Estimated by a model fitted to DFT

a film of ZnSnAs₂ (110) on BaSnO₃ (110) was studied in estimated r2SCAN+rVV10, where its work of separation equals 1.3 J m⁻².
Within estimated r2SCAN+rVV10, a film of CaMg₂Sb₂ (0001) on AgCuS (001) is found to have a work of separation of 1.1 J m⁻².
Within estimated r2SCAN+rVV10, a film of Zr₂Ni (101) on MgF₂ (100) (remark: this method failed a lab check: work of separation) is found to have a work of separation of 0.8 J m⁻².
Within estimated r2SCAN+rVV10, a film of Nb₂GaC (0001) on Pt (111) is found to have a work of separation of 6 J m⁻².
a film of YH₂ (111) on NaF (100) was studied in estimated r2SCAN+rVV10 (remark: this method failed a lab check: work of separation), where its work of separation equals 0.4 J m⁻².
Within estimated r2SCAN+rVV10, a film of Pt (100) on Pr (0001) is found to have a work of separation of 4.7 J m⁻².
Within estimated r2SCAN+rVV10, Pm-3m TbMg(111) on I4/mmm TiGa3(001) is found to have a work of separation of 2.7 J m⁻².